Machine-learning estimates, not calculations

- InGaAs₂(112) [P4̄m2] [zincblende (110)] with a Nb₅Si₃(110) [I4/mcm] overlayer: surrogate r2SCAN+rVV10 (remark: this method failed a lab check: work of separation) interface separation energy 2.55 J m-2
- ZrO₂(101) [P4₂/nmc] with an YGa₂(112̄0) [P6/mmm] overlayer: surrogate r2SCAN+rVV10 (remark: this method failed a lab check: work of separation) interface separation energy 1.33 J m-2
- Cu₂SiSe₃(010) [Cc] with a Pd₄Se(110) [P4̄2₁c] overlayer: surrogate r2SCAN+rVV10 (remark: this method failed a lab check: work of separation) interface separation energy 1.99 J m-2
- Im-3m Fe(110) on Fm-3m ScSe(100): surrogate r2SCAN+rVV10 interface separation energy 1.98 J m-2
- Pm-3m MgPd(110) on P21/c Pb2O3(100): surrogate r2SCAN+rVV10 (remark: this method failed a lab check: work of separation) interface separation energy 1.95 J m-2
- Pm-3m MgPd(111) on Fm-3m NdSb(100): surrogate r2SCAN+rVV10 interface separation energy 1.73 J m-2
- PrMg(100) [Pm3̄m] with a HoHg(110) [Pm3̄m] overlayer: surrogate r2SCAN+rVV10 interface separation energy 1.91 J m-2
- P41212 SiO2(101) on P-3m1 Ge2Sb2Te5(0001): surrogate r2SCAN+rVV10 interface separation energy 0.68 J m-2
- P63/mmc PtSb(10-10) on P6/mmm YSi2(10-11): surrogate r2SCAN+rVV10 interface separation energy 1.3 J m-2
- Fm-3m Al(100) on Cmcm NbB(001): surrogate r2SCAN+rVV10 interface separation energy 3.68 J m-2
- F-43m InAs(110) on F-43m CdS(110): surrogate r2SCAN+rVV10 interface separation energy 1.23 J m-2
- LaAlO₃(0001) [R3̄c] with a ZrTe₂(0001) [P3̄m1] overlayer: surrogate r2SCAN+rVV10 (remark: this method failed a lab check: work of separation) interface separation energy 0.3 J m-2
- Os(101̄1) [P6₃/mmc] with a WC(101̄0) [P6̄m2] overlayer: surrogate r2SCAN+rVV10 interface separation energy 5.56 J m-2
- Al(110) [Fm3̄m] with a NiSi(001) [Pnma] overlayer: surrogate r2SCAN+rVV10 interface separation energy 2.53 J m-2
- RhF₃(011̄2) [R3̄c] with a ZrW₂(110) [Fd3̄m] overlayer: surrogate r2SCAN+rVV10 (remark: this method failed a lab check: work of separation) interface separation energy 3.5 J m-2
- MgAl₂O₄(100) [Fd3̄m] with an OsP₂(010) [Pnnm] overlayer: surrogate r2SCAN+rVV10 interface separation energy 1.24 J m-2
- I4/mmm WSi2(110) on I4/mmm BaO2(001): surrogate r2SCAN+rVV10 (remark: this method failed a lab check: work of separation) interface separation energy 2.26 J m-2
- Pm-3m TiRu(100) on Fddd Sc2Se3(001): surrogate r2SCAN+rVV10 (remark: this method failed a lab check: work of separation) interface separation energy 1.83 J m-2
- P63/mmc BaNiO3(10-10) on P63/mmc BaAgSb(0001): surrogate r2SCAN+rVV10 interface separation energy 1.15 J m-2
- Im-3m Ta(100) on I-42m V3S(110): surrogate r2SCAN+rVV10 interface separation energy 3.98 J m-2
- SiC(110) [F4̄3m] with a NiSi₂(110) [Fm3̄m] overlayer: surrogate r2SCAN+rVV10 (remark: this method failed a lab check: work of separation) interface separation energy 2.54 J m-2
- ZrPtGe(100) [Pnma] with a Be(0001) [P6₃/mmc] overlayer: surrogate r2SCAN+rVV10 interface separation energy 3.47 J m-2
- Sr(111)/YAlO₃(010) (orthorhombic perovskite structure): surrogate r2SCAN+rVV10 (remark: this method failed a lab check: a work of adhesion's change between two substrates) work of interfacial separation per unit area 2.39 J m-2
- P-3m1 Hf2N2S(01-11) on R-3 ZnSnF6(01-12): surrogate r2SCAN+rVV10 interface separation energy 0.71 J m-2